# Surrogate-model predictions for possibly hypothetical materials (not calculations)

Fm-3m Al(100) on P63mc BeO(10-10) by ML-r2SCAN+rVV10 with HSE06 band edges (remark: this method failed a lab check) -> ΦBn 4.58 eV
CdAl2Te4 (space group I-4), Sb atom occupying a Te lattice site by ML-hybrid DFT (HSE06) (remark: further charges may be stable) -> acceptor level (0/−1) above Ev 0.93 eV
I-43d Bi4Si3O12(100) on P-3m1 La2O2S(0001) by ML-r2SCAN+rVV10 with HSE06 band edges -> valence band offset Ev(Bi4Si3O12) − Ev(La2O2S) -1.07 eV
1L-SnS2 on a Ni (111) electrode by ML-r2SCAN+rVV10 with HSE06 band edges (remark: this method failed a lab check) -> ΦBn 0.33 eV
Y2ZrAlN (0 0 1) (space group P4/mmm) by ML-DFT (r2SCAN) -> surface energy σ 1.37 J m-2
crystalline ZrC on amorphous HfSiO4 by ML-DFT (r2SCAN) (remark: a learned potential made the glass) -> unrelaxed W_sep 1.32 J m-2
PtBi2/Ge (110) Schottky junction by ML-r2SCAN with HSE06 band edges (remark: this method failed a lab check) -> ΦBn 0.66 eV
Li6U2ZrN6 (space group P-31m) by ML-DFT (r2SCAN) -> bulk resistivity at room temperature 63 μΩ cm
Mg2Ge (space group Fm-3m), Li on Mg's site by ML-hybrid DFT (HSE06) (remark: further charges may be stable) -> acceptor level (0/−1) above Ev 0.02 eV
V3Pd/AlGaN2 (0001) Schottky junction by ML-r2SCAN with HSE06 band edges (remark: this method failed a lab check) -> ΦBn 0.81 eV
CdTe/GaAs0.0625Sb0.9375 on Al0.5625Ga0.4375Sb(001) by ML-HSE06 + spin-orbit coupling (remark: this method failed a lab check) -> conduction band offset Ec(GaAs0.0625Sb0.9375) − Ec(CdTe) -0.20 eV
Cs2PtH6 (1 1 0) (space group Fm-3m), from the bulk band edges by ML-DFT (r2SCAN) -> VBM depth below vacuum 5.75 eV
TiVCr (space group Imma) by ML-DFT (r2SCAN) -> K0 147 GPa
RbZnTiSe3 (space group P21/c), (110) surface by ML-DFT (r2SCAN) -> VBM depth below vacuum 3.56 eV
Bi3Ga/a-ZrO2 stack by ML-DFT (r2SCAN) (remark: a learned potential made the glass; this method failed a lab check) -> effective work function of the metal on the dielectric 4.24 eV
Mg3ZnGa (space group C2/m) by ML-DFT (r2SCAN) -> estimated band gap 0.00 eV
Ac2SnSe (space group I4_1/amd) by ML-DFT (r2SCAN) -> shear modulus of elasticity 29.8 GPa
Ba9La8Nb2Ge3C3N10 (space group Cmcm) by ML-DFT (r2SCAN) -> bulk resistivity at room temperature 131 μΩ cm
Pb (111)/LiF (001) interface by ML-r2SCAN+rVV10 with HSE06 band edges -> ΦBn 6.00 eV
Na3NdBi (space group P4/nmm) by ML-DFT (r2SCAN) (remark: 4f levels left out) -> estimated band gap 0.00 eV
Sc2Te3O12 (space group P2/c) by ML-DFT (r2SCAN) -> electron effective mass 0.61 m_e
Bi3TaO7 (2 1 2) (space group P-1), from the bulk band edges by ML-hybrid DFT (HSE06) -> VBM depth below vacuum 6.02 eV
Cd2Sn2AsP3 (space group C2) by ML-DFT (r2SCAN) -> mean linear CTE at 300 K 5.3 ppm/°C
Hf3Zn2Co3Si6Ni (space group I4/mmm) by ML-DFT (r2SCAN) -> K0 175 GPa